Surrogate-model predictions for real and hypothetical materials (not calculations):

KInO2 in P6_3/mmc, (10-11) slab | ML-r²SCAN | VBM depth below vacuum: 3.82 eV
Y3AlPo6 in Cmc2_1, (3 1 0) slab | ML-r²SCAN | VBM depth below vacuum: 4.93 eV
ZnO in Pa-3, (1 1 0) slab | ML-r2SCAN+rVV10 | VBM depth below vacuum: 5.87 eV
CsTaBr6 in C2/c, (1 0 -1) slab | ML-r2SCAN+rVV10 | VBM depth below vacuum: 6.98 eV
TaOAt2 in C2/m, (0 0 1) slab | ML-r2SCAN+rVV10 | VBM depth below vacuum: 4.99 eV
LiSn2BrCl4 in C2/m, (1 3 -3) slab | ML-r2SCAN+rVV10 | VBM depth below vacuum: 6.65 eV
PoO2 in P2_12_12_1, (1 1 0) slab | ML-r2SCAN+rVV10 | VBM depth below vacuum: 5.81 eV
Zn2Bi2O2Te3 in C2/m, (2 0 -1) slab | ML-r²SCAN | VBM depth below vacuum: 4.95 eV
CuCaGaSe3 in Cm, (0 1 0) slab | ML-r²SCAN | VBM depth below vacuum: 4.78 eV
double perovskite La2NiMnO6 in P2_1/c, (1 0 -1) slab | ML-r2SCAN+U | VBM depth below vacuum: 5.73 eV
Zn2CdSe3 in Imm2, (0 1 0) slab | ML-r2SCAN+rVV10 | VBM depth below vacuum: 6.00 eV
La2ZrN2Te2 in C2/m, (0 0 1) slab | ML-r²SCAN | VBM depth below vacuum: 5.28 eV
La2TiNbO3P3 in P2_1, (1 0 0) slab | ML-r²SCAN | VBM depth below vacuum: 4.68 eV
Y3Ga3Cr2O12 in Ia-3d, (110) surface | ML-r²SCAN | VBM depth below vacuum: 4.93 eV
Ti2WO7 in C2/m, (1 1 1) slab | ML-r²SCAN | VBM depth below vacuum: 7.66 eV
RbLi2BO3 in Pnma, (0 1 1) slab | ML-r2SCAN+rVV10 | VBM depth below vacuum: 3.77 eV
SrAl2O4 in Fd-3m, (1 1 0) slab | ML-r2SCAN+rVV10 | VBM depth below vacuum: 4.71 eV
PrCl2Br in Cmc2_1, (0 2 1) slab | ML-r2SCAN+rVV10 (remark: 4f levels left out) | VBM depth below vacuum: 7.76 eV
Y3Mg2TaN6 in C2/m, (10-1) surface | ML-r²SCAN | VBM depth below vacuum: 3.61 eV
Ba2NiH4 in Pnma, (011) surface | ML-r2SCAN+rVV10 | VBM depth below vacuum: 2.17 eV
Sb2Te3 in P6_3cm, (11-20) slab | ML-r2SCAN+rVV10 | VBM depth below vacuum: 4.92 eV
MgSiN2 in Pmc21, (010) surface | ML-r²SCAN | VBM depth below vacuum: 4.20 eV
K2Ni3O4 in C2/c, (1 1 0) slab | ML-r²SCAN | VBM depth below vacuum: 2.22 eV
TaIS3 in Immm, (0 1 1) slab | ML-r2SCAN+rVV10 | VBM depth below vacuum: 5.74 eV